crystal, space group, theory, remark, highest optical phonon frequency at Γ [cm^-1]
Sr6Fe2SbMoO14, P21, ML-DFT-r2SCAN, without LO-TO splitting, 777
Cu₂ZnSiTe₂S₂, "C2, No. 5", ML-DFT-r2SCAN, without LO-TO splitting, 449
Ho₃Mn₂Co₁₀, "P3̄m1, No. 164", ML-DFT-r2SCAN, without LO-TO splitting, 308
K₂Nd₂IrO₇, "R3̄c, No. 167", ML-DFT-r2SCAN, without LO-TO splitting, 717